According to ML-r2SCAN, SrAgGa2Ge [Imm2] has an elastic tensor component C66 of 30.3 GPa. According to ML-r2SCAN+rVV10, NiNbTe [P-3m1] has a spin polarization at the Fermi level of 4 %. According to ML-r2SCAN, Sr2CrMn4Si3 [P-4m2] has a K/μ of 1.30. According to ML-r2SCAN, ScHfPtTe [F-43m] has a reflectivity for light of wavelength 550 nm of 39.2 %. According to ML-r2SCAN, LaScZn2 [P4/mmm] has an interband ε_2 at 2 eV of 20.3. At the ML-r2SCAN shifted to the HSE06 gap level, K4CeZrAs8O24 [Cm] shows an optical absorption edge at 1 μm⁻¹ (direct transitions only) of 3.47 eV. At the ML-r2SCAN level, MoZrNi2 [Amm2] shows a VLT (10 nm film) of 16.9 %. At the ML-r2SCAN+rVV10 level, CuAl5S8 [P-42m] shows an electron effective mass for density of states calculations of 0.78 mₑ. At the ML-r2SCAN+rVV10 level, InIr2O7 [C2/c] shows a max. atomic moment of 0.371 μ_B. At the ML-r2SCAN level, RbTlGe2Cl6 [P212121] shows a magnetic moment of 0.000 μB/atom. According to ML-r2SCAN, V14CuGa [P4/mmm] has a speed of sound (transverse waves) of 2.75 km/s. According to ML-r2SCAN, Ba3Ni4Ga4 [I-43m] has a L* (CIELAB colour) of 76.3. At the ML-r2SCAN level, Mn11Al12Sb2 [Fd-3m] shows a reflectivity for light of wavelength 450 nm of 51.4 %. At the ML-r2SCAN level, Ir7Se8 [C2/m] shows a Young's modulus of 170 GPa. According to ML-r2SCAN+rVV10, La3Ti3Sb5Te13 [I4/mmm] has an elastic tensor component C11 of 95 GPa. According to ML-r2SCAN+rVV10, Ba4Sr3Ca2In4Ga2As12 [Fdd2] (at 300 kelvin) has a 4ph percentage of the scattering rate of heat-carrying modes of 9.5.